Machine-learning estimates for possibly hypothetical materials (not simulated directly)

amorphous In36Al24Se23Te17 was studied in ML-DFT-r2SCAN (remark: a learned potential made the glass), where its static k value equals 20.4.
Within ML-DFT-r2SCAN, amorphous Nb88Ge12 oxide (remark: a learned potential made the glass) is found to have a static k value of 20.8.